WOsRe in Ima2, #46 was studied in ML-r2SCAN, quasi-harmonic to first order, where its r2SCAN-calculated average linear thermal expansivity at T = 300 K equals 5.2 10⁻⁶/K.
La₃Ga₂Al in P4/mmm, #123 was studied in ML-r2SCAN, quasi-harmonic to first order, where its r2SCAN-calculated average linear thermal expansivity at T = 300 K equals 13.6 10⁻⁶/K.
LaNiP in I4₁md, #109 was studied in ML-r2SCAN, quasi-harmonic to first order, where its r2SCAN-calculated average linear thermal expansivity at T = 300 K equals 10.1 10⁻⁶/K.
V₆Mo₅Mn in Immm, #71 was studied in ML-DFT-r2SCAN, where its orientation-averaged linear expansion coefficient α(300 K) equals 7.0 10⁻⁶/K.